Estimated by a model fitted to DFT

| formula | functional | remark | result |
|---|---|---|---|
| Sr3Sn2O7(100) covered by LuPd(110) | ML-r2SCAN+rVV10 | this method failed a lab check: work of separation | interface separation energy 1.59 J/m² |
| K3OI(110) covered by BaHCl(001) | ML-r2SCAN+rVV10 | - | interface separation energy 0.13 J/m² |
| Sm2O2Te(101) covered by Si(111) | ML-r2SCAN+rVV10 | - | interface separation energy 1.38 J/m² |
| Al(111) on top of β-NaFeO2-type LiGaO2(100) | ML-r2SCAN+rVV10 | this method failed a lab check: a work of adhesion's change between two substrates | work of interfacial separation per unit area 1.92 J/m² |
| orthorhombic CaSnO3(001) covered by Nb2GaC(0001) | ML-r2SCAN+rVV10 | this method failed a lab check: work of separation | interface separation energy 3.91 J/m² |
| Pb(001) on top of FeSi-type RhSi(001) | ML-r2SCAN+rVV10 | this method has passed no lab check, and failed one on pairs that react | work of interfacial separation per unit area 1.44 J/m² |
| P-6m2 MoP(0001) on R-3m RbHoSe2(10-11) | ML-r2SCAN+rVV10 | this method failed a lab check: work of separation | interface separation energy 1.41 J/m² |
| Ti2O(0001) covered by TiAlN2(001) [rock salt (100)] | ML-r2SCAN+rVV10 | - | interface separation energy 3.47 J/m² |
| Ta4N5(001) covered by YB2(10-11) | ML-r2SCAN+rVV10 | - | interface separation energy 2.63 J/m² |
| Ti2O(10-10) covered by TiN(100) | ML-r2SCAN+rVV10 | - | interface separation energy 3.6 J/m² |
| I4/mcm TiSb2(112) on Cmc21 Zn2PN3(100) | ML-r2SCAN+rVV10 | this method failed a lab check: work of separation | interface separation energy 1.43 J/m² |
| CoAl(110) on top of spinel-type MgGa2O4(001) | ML-r2SCAN+rVV10 | this method failed a lab check: a work of adhesion's change between two substrates | work of interfacial separation per unit area 0.94 J/m² |